# Neural-network predictions for materials that may not exist (not simulated directly)

ML-r2SCAN predicts that BaTa5InO15 (Pm) has a hole mass of 4.0 m_e.
ML-r²SCAN+U predicts that Na2CrO3 (C2/c) has a hole mass of 7.4 m_e.
ML-r2SCAN predicts that Li3Na2OsO6 (C2/m) has a hole mass of 6.1 m_e.
ML-r²SCAN+rVV10 gives Ba6Ge3AsSe8 (P-1) a hole mass of 3.6 m_e.
ML-r2SCAN gives BiMg2VO6 (Pnma) a hole mass of 4.3 m_e.
ML-r²SCAN+rVV10 gives K6Li3La3In16Te6As18 (P42/mmc) a hole mass of 0.57 m_e.
ML-HSE06 with spin-orbit coupling where it matters, averaged at 300 K, over all directions predicts that LiInAlAsS2 (Imm2) has a mean hole mass in HSE06 of 0.55 mₑ.
ML-r²SCAN+rVV10 gives Si7H13YO4 (Pc) a hole mass of 2.01 m_e.
ML-r2SCAN gives Ga8Sb7F43 (Ibam) a hole mass of 8.7 m_e.
ML-r²SCAN+rVV10 predicts that Rb2LiYSb2 (Ibam) has a hole mass of 0.85 m_e.
ML-r2SCAN gives CaCuAgGeS4 (P222) a hole mass of 0.99 m_e.
ML-r²SCAN+rVV10 predicts that Np2OF8 (Immm) has a hole mass of 19.0 m_e.
ML-r2SCAN gives ThZnSbN (R-3m) a hole mass of 0.40 m_e.
ML-r²SCAN+rVV10 gives C28H28Br4O2S2 (P-1) a hole mass of 8.0 m_e.
ML-r2SCAN predicts that VO(SbO4) (C2/c) has a hole mass of 3.10 m_e.
ML-r2SCAN gives Cs2Na3As3Se10 (C2/c) a hole mass of 2.98 m_e.
ML-r2SCAN gives inverse perovskite LiBaF3 a hole mass of 3.08 m_e.
ML-r²SCAN+U gives CaRuRhO6 (P312) a hole mass of 4.4 m_e.
ML-r2SCAN gives Mg2Ta2O7 (C2/m) a hole mass of 2.44 m_e.
ML-r²SCAN+rVV10 predicts that RbCd2Br5 (P1) has a hole mass of 2.57 m_e.
ML-r2SCAN gives AlHfO2(BO3) (P-1) a hole mass of 2.86 m_e.
ML-r²SCAN+rVV10 predicts that C7H15NO3 (P21) has a hole mass of 9.5 m_e.
ML-r²SCAN+rVV10 predicts that C6H18O8Ta2Mg (C2/c) has a hole mass of 12.5 m_e.
ML-r²SCAN+rVV10 predicts that Sr4LaAsSe4 (C2/m) has a hole mass of 0.79 m_e.